Task: estimate the ML-HSE06 with spin–orbit coupling result for the interface of ZnCdTe (6.25% Zn) with CdSTe (75% Te) on Hg₀.₂₅Zn₀.₇₅Te(001) (remark: this method failed a lab check).
Answer: electron barrier from the first layer into the second -0.34 eV

Task: estimate the ML-HSE06 with spin–orbit coupling result for the interface of Hg₀.₆₂₅Zn₀.₃₇₅S₀.₈₁₂₅Te₀.₁₈₇₅ with ZnCdS (6.25% Zn) on InP(001) (remark: this method failed a lab check).
Answer: electron barrier from the first layer into the second 0.54 eV

Task: estimate the ML-HSE06 with spin–orbit coupling result for the interface of In₀.₀₆₂₅Al₀.₉₃₇₅As₀.₀₆₂₅P₀.₉₃₇₅ with Si on GaAs(001) (remark: this method failed a lab check).
Answer: electron barrier from the first layer into the second -0.32 eV

Q: What does ML-HSE06 with spin–orbit coupling give for the interface of SiGe (65.625% Ge) with GeSn (12.5% Sn) on Ge(110) (remark: this method failed a lab check)?
A: The electron barrier from the first layer into the second is -0.13 eV.

Task: estimate the ML-HSE06 with spin–orbit coupling result for the interface of InAsP (93.75% P) with In₀.₆₂₅Ga₀.₃₇₅As₀.₅Sb₀.₅ on AlP₀.₂₅Sb₀.₇₅(001) (remark: this method failed a lab check).
Answer: electron barrier from the first layer into the second -0.08 eV

Q: What does ML-HSE06 with spin–orbit coupling give for the interface of Al₀.₇₅Ga₀.₂₅As₀.₈₇₅P₀.₁₂₅ with SiSn (9.375% Sn) on Si₀.₂₅Ge₀.₇₅(001) (remark: this method failed a lab check)?
A: The electron barrier from the first layer into the second is -0.44 eV.

Task: estimate the ML-HSE06 with spin–orbit coupling result for GaP/In0.25Al0.75P on AlAs0.125P0.875(110) (remark: this method failed a lab check).
Answer: electron barrier from the first layer into the second -0.51 eV

Q: What does ML-HSE06 with spin–orbit coupling give for the interface of Hg₀.₁₂₅Cd₀.₈₇₅S₀.₅₆₂₅Te₀.₄₃₇₅ with In₀.₂₅Al₀.₇₅As₀.₃₁₂₅Sb₀.₆₈₇₅ on ZnTe(001) (remark: this method failed a lab check)?
A: The electron barrier from the first layer into the second is 1.05 eV.